Machine-learning estimates for materials that may not exist:

Formula & Symmetry & System & Functional & Remark & Result \\
\hline
1L WS$_2$/Hf(10$\bar{1}$0) interface & - & - & ML-r2SCAN+rVV10 & - & unrelaxed separation energy per unit area 2.38 J m-2 \\
orthorhombic Cs$_3$(O$_2$)$_2$ & Fdd2 & - & ML-r²SCAN & - & compression modulus 19.1 GPa \\
monoclinic PdTiO$_3$ & C2/m & H interstitial & ML-HSE06 & further charges may be stable & (1+/0) defect level above the top of the valence band 1.96 eV \\
tetragonal SmSF(001) deposited on cubic CdTe(110) & - & - & ML-r2SCAN+rVV10 with HSE06 band edges & 4f levels left out & valence-band edge of SmSF above that of CdTe -1.55 eV \\
rhombohedral AgScO$_2$(0001) deposited on tetragonal CuInSe$_2$(110), lattice match 2 & - & - & ML-r2SCAN+rVV10 with HSE06 band edges & - & valence-band edge of AgScO$_2$ above that of CuInSe$_2$ -0.66 eV \\
Pt$_3$Sn(111)/ZrO$_2$(001) (baddeleyite type) stack & - & - & ML-r2SCAN+rVV10 & this method failed a lab check & W$_{sep}$ 1.12 J m-2 \\
triclinic C$_{17}$H$_{16}$N$_2$O$_3$ & P$\bar{1}$ & - & ML-HSE06 & - & estimated band-gap energy 3.34 eV \\
hexagonal CaSi$_3$ & P6$_3$/mmc & - & ML-r²SCAN & - & bare plasma frequency ω$_{pl}$ 6.13 eV \\
orthorhombic Fe$_2$Rh$_3$ & Fdd2 & - & ML-r²SCAN & - & bare plasma frequency ω$_{pl}$ 3.64 eV \\
β-Al1.5In0.5O3/β-Al1.25In0.25Ga0.5O3 on β-Ga2O3(010) & - & - & an ML model of a dielectric-dependent hybrid with spin–orbit coupling & this method failed a lab check & valence-band edge of β-Al$_{1.5}$In$_{0.5}$O$_3$ above that of β-Al$_{1.25}$In$_{0.25}$Ga$_{0.5}$O$_3$ -0.10 eV \\
orthorhombic Er$_3$Co$_2$Ge$_3$ & Cmcm & - & ML-r²SCAN & - & bare plasma frequency ω$_{pl}$ 2.02 eV \\
trigonal Ti$_2$Tl$_2$Te$_5$ & P$\bar{3}$m1 & (0001) face & an ML model of the study of adsorption in HSE06 (starting from r2SCAN+rVV10's structures) & - & E$_{ads}$(O) from HSE06 1.73 eV \\
tetragonal Y$_2$FeRu & I4/mmm & - & ML-r²SCAN & - & bare plasma frequency ω$_{pl}$ 3.07 eV \\
CoV4O12 & P-1 & - & ML-r2SCAN+U & - & estimated band-gap energy 1.26 eV \\
In$_{0.3125}$Al$_{0.6875}$As$_{0.4375}$Sb$_{0.5625}$–Al$_{0.4375}$Ga$_{0.5625}$As$_{0.5}$Sb$_{0.5}$ heterointerface on a (001) InP substrate & - & - & ML-HSE06 with spin–orbit coupling & this method failed a lab check & conduction-band edge of Al$_{0.4375}$Ga$_{0.5625}$As$_{0.5}$Sb$_{0.5}$ above that of In$_{0.3125}$Al$_{0.6875}$As$_{0.4375}$Sb$_{0.5625}$ -0.07 eV \\
monoclinic C$_9$H$_3$Ni$_2$FO$_6$ & C2/c & - & ML-r2SCAN+rVV10 & - & E$_{form}$ -0.69 eV per atom \\
monoclinic YBiS & P2$_1$/m & (001) face & ML-r2SCAN+rVV10 & - & surface energy γ 0.63 J m-2 \\
monoclinic Pr$_4$AsP$_3$O$_{16}$ & Cm & - & ML-r²SCAN & - & elastic shear modulus 43.3 GPa \\
cubic CePt$_3$ & Pm$\bar{3}$m & - & ML-r²SCAN & - & estimated band-gap energy 0.00 eV \\
hexagonal ScNi$_3$Al$_2$ & P6/mmm & - & ML-r²SCAN & - & E$_{form}$ -0.57 eV per atom \\
monoclinic FrMgSbTe$_3$ & P2$_1$ & temperature: 300 & ML-r2SCAN+rVV10 & - & isotope-pure κ$_{ph}$ at T = 300 K, averaged over directions (BTE, r2SCAN) 0.35 W/(m·K) \\
cubic Zn$_4$OS$_3$ & P$\bar{4}$3m & - & ML-r²SCAN & - & E$_{form}$ -1.06 eV per atom \\
triclinic ZnZrHfO$_5$ & P$\bar{1}$ & interchange of one Hf atom and one Zr atom, charge: 0 & ML-r²SCAN & - & close anti-site pair energy -0.18 eV \\
triclinic FrLiAl$_4$Sb$_2$Te$_4$ & P1 & - & ML-r²SCAN & - & isotope-pure κ$_{ph}$ at T = 300 K, averaged over directions (BTE, r2SCAN) 1.71 W/(m·K) \\